All values below are estimates from a machine-learned model of what the named method would give, not calculations or measurements. Some random noise has been added.

If ML-estimated HSE06 hybrid DFT is used for Nb_In–Na_i in indium(III) phosphide, the resulting pair binding energy (energy cost of separating the pair) for neutral pair from neutral constituents is 0.7 eV.
For an interstitial Li atom at the interface of Si(110) with an overlayer of Ti3Cu4 (remark: an idealized interface), we find the ML-estimated r2SCAN meta-GGA interface segregation energy (lowest-energy interface site minus semiconductor bulk site) to be about -0.8 eV.
Entry for the Co(0001)/TiO2(101) (rutile structure) stack with an amount of S equivalent to 0.47 ML between the layers (remark: this method failed a lab check: a work of adhesion's change between two substrates): ML-estimated r2SCAN+rVV10 impurity-modified work of separation = 0.2 J m⁻².
Applied to substitutional C located at the Si(111)/Ru boundary (remark: an idealized interface), ML-estimated r2SCAN meta-GGA gives the segregation energy per dopant atom as -0.6 eV.
In ML-estimated r2SCAN meta-GGA, the minimum segregation energy (interface minus semiconductor interior, at the most favourable site) associated with a single As atom replacing Si at an interface site in the Cr3Si/SiGe(001) stack (remark: an idealized interface) is -1.07 eV.
With the ML-estimated r2SCAN meta-GGA functional, the dopant segregation energy (best interface site relative to the semiconductor interior, negative if the interface is preferred) for YGa on Si(111) with the Bi_Si substitutional defect at the interface (remark: an idealized interface) works out to -2.1 eV.
When the Br_Ge-V_Ge associate in diamond-cubic Ge is treated with ML-estimated HSE06 hybrid DFT, the binding energy (positive if they attract) (between neutral defects) is 2.8 eV.
The predicted best-site segregation energy (interface minus semiconductor interior) for B at an interstitial site at an interface site in the HfIr3/SiGe(110) stack (remark: an idealized interface), using ML-estimated r2SCAN meta-GGA, is -5.0 eV.
Using ML-estimated r2SCAN meta-GGA, we find that the film-substrate work of separation (including relaxation, with the impurity remaining on the surface where it is more stable) for Sb(0001) in contact with Ta-terminated Ta2N(0001) (ε-Fe2N structure) across an interface containing 8.3e14 atoms/cm² of Cr (remark: not checked against measurements) is about 2.7 J m⁻².
If you need the E_bind for neutral pair from neutral constituents (energy cost of separating the pair) for Cd on Ge's site next to interstitial Ru in zinc-blende SiGe (F-43m, an ordered alloy), ML-estimated HSE06 hybrid DFT gives about 2.2 eV.
ML-estimated r2SCAN+rVV10 relaxed separation energy per unit area for Ru(0001) in contact with SrO(110) (rock salt structure) across an interface containing O impurities at 8.9e14 cm⁻² (remark: this method failed a lab check: a work of adhesion's change between two substrates): 1.2 J m⁻².
For the TiN(001)/RuSi(110) (caesium chloride structure) junction incorporating 11.1 atoms of F per square nanometre (remark: this method has passed no lab check, and failed one on pairs that react), ML-estimated r2SCAN+rVV10 gives the film-substrate work of separation (including relaxation, with the impurity remaining on the surface where it is more stable) as 1.22 J m⁻².
Applied to the Al2V cluster in α-Ge, ML-estimated HSE06 hybrid DFT gives the total binding energy (fully separated minus clustered, neutral charge states throughout) as about 1.2 eV.
The best-site segregation energy for a single Na interstitial at an interface site in the Rh2Si (Co2Si type)/Si(111) stack (remark: an idealized interface), according to ML-estimated r2SCAN meta-GGA, is -2.0 eV.
ML-estimated HSE06 hybrid DFT pairwise binding energy for a vacancy left by a missing W atom directly beside an added C atom on top of the layer in single-layer WS2 (remark: all defects neutral): 2.17 eV.
For reference, the ML-estimated HSE06 hybrid DFT complex binding energy (> 0 is attractive) for neutral pair from neutral constituents for a complex of Ca incorporated on the Sc sublattice and As incorporated on the O sublattice in cubic O3Sc2 is 1.4 eV.
At the ML-estimated HSE06 hybrid DFT level, the binding energy (neutral defects, energy cost of separating the pair) for the Co-F pair (Co_Sn–F_i) in rutile tin dioxide is 1.0 eV.
The ML-estimated HSE06 hybrid DFT number for the total binding energy (energy released on assembling the neutral cluster from isolated neutral defects) of a vacancy with three Se and one Mg on neighbouring lattice sites in diamond-cubic Ge (Fd-3m) is about 8.1 eV.
